Surrogate-model predictions

crystal, symmetry, case, method, remark, result
GaAs, -, "interstitially diffusing Y in charge state +3, zinc-blende", ML-predicted r2SCAN, -, long-range migration barrier 1.64 eV
ZnS, F-43m, "Ta hopping via vacancies, zinc-blende, on Zn's site, paired with a vacancy of Zn, charge -2", estimated r2SCAN, -, migration barrier 1.57 eV
3C-SiC, F-43m, "nearest-neighbor pair of an extra, interstitial O atom and substitutional Te on the C sublattice", estimated HSE06, -, pair binding energy at total charge +2 -0.06 eV
"In0.5Ga0.5As, with In and Ga in alternate (001) planes (the real alloy is mostly random)", -, Al on Ga's site next to a vacancy of Ga, ML-estimated HSE06, -, binding energy with the Fermi level at mid-gap 0.05 eV
diamond-cubic Ge, Fd-3m, complex of palladium at a germanium site and a Li_i interstitial, ML-estimated HSE06, shallow levels aren't counted, +1/0 ionization level above the VBM 0.15 eV
α-quartz SiO2, -, As_Si substitutional defect directly beside the C_i defect, ML-predicted HSE06, -, binding energy (positive if they attract) (As_Si(+1) + C_i(+2) → As_Si–C_i(+3)) -2.06 eV
InGaZnO4, P2/m, "single Zn atom replacing Ga directly beside the La_Ga substitutional defect, an ordered alloy", surrogate HSE06, -, complex binding energy with E_F at the valence band's top 0.32 eV
α-Al2O3, -, Al-site Ta with an adjacent Al vacancy in charge state -1, ML-r2SCAN, -, migration enthalpy 2.77 eV
wurtzite GaN, -, Nb on Ga's site next to W on Ga's site, estimated HSE06, shallow levels aren't counted, +1/0 ionization level above the VBM 2.8 eV
o-HfO2, Pca21, complex of F in place of one O atom and Mo at a Hf site, estimated HSE06, -, charge-conserving binding energy for F_O(-1) + Mo_Hf(-4) → F_O–Mo_Hf(-5) 0.92 eV
"SiGe, ordered as zinc blende (the real alloy is random)", -, Ag_Ge substitution paired with nitrogen at a germanium site, ML-predicted HSE06, shallow levels aren't counted, (+1/0) level measured from the valence band maximum 0.1 eV
HfSiO4, I41/amd, N on O's site next to Ti on Hf's site, surrogate HSE06, shallow levels aren't counted, thermodynamic +2/+1 level above the valence band 1.23 eV
rock-salt MgO, -, N occupying one O site paired with Mn at a site normally held by Mg at nearest-neighbour distance, surrogate HSE06, -, defect-pair binding energy for Mn_Mg(0) + N_O(0) → Mn_Mg–N_O(0) 1.52 eV
fluorite CeO2, -, La-on-Ce substitution directly beside B at a site normally held by Ce, ML-estimated HSE06, shallow levels aren't counted, E(+1/0) − E_VBM 0.77 eV
wurtzite ZnO, -, N on O's site next to Sc on Zn's site, ML-predicted HSE06, -, binding energy evaluated at the valence band's top -1.41 eV
bulk 2H-WS2, -, Cl on S's site next to a vacancy of S, ML-estimated HSE06, -, binding energy with the Fermi level at the valence band's top 0.06 eV
GaSb, -, "vacancy-assisted W on Ga sites (with V_Ga) [0], zinc-blende", ML-r2SCAN, -, rate-limiting migration barrier 1.89 eV
BAs, -, "+1 state of Zr_int, zinc-blende", estimated r2SCAN, -, migration barrier 2.78 eV
"Hf0.5Zr0.5O2 in hafnia's polar orthorhombic form, with Hf and Zr in alternate (001) planes", -, substitutional Ti on the Zr site with Br substituting for O as its nearest neighbour, ML-predicted HSE06, -, binding energy associated with Br_O(+3) + Ti_Zr(0) → Br_O–Ti_Zr(+3) 0.74 eV
InP, F-43m, "+3 state of Cl_P with a neighbouring V_P, zinc-blende", estimated r2SCAN, -, energy barrier for diffusion (excluding formation) 2.21 eV
β-Si3N4, P63/m, In on the Si site next to P in place of one Si atom, ML-estimated HSE06, -, binding energy (positive if they attract) (In_Si(-1) + P_Si(+1) → In_Si–P_Si(0)) 0.8 eV
silicon, -, ruthenium replacing a silicon atom next to interstitial cobalt, ML-predicted HSE06, -, energy gain upon Ru_Si(+1) + Co_i(+1) → Ru_Si–Co_i(+2) -0.1 eV
cubic In2O3, -, Mo-on-In substitution with the Te_O substitutional defect as its nearest neighbour, estimated HSE06, shallow levels aren't counted, +7/+5 thermodynamic level (from VBM) 0.05 eV
rhombohedral LaAlO3, R-3c, Ti_La-Cu_i pair, ML-HSE06, shallow levels aren't counted, thermodynamic +4/+3 level above the valence band 0.55 eV